# Surrogate-model predictions (not first-principles results)

With ML-DFT-r2SCAN, we obtain for BrH₂N₃Sr₆ (P1, no. 1) a hole mass of 16.9 m_e.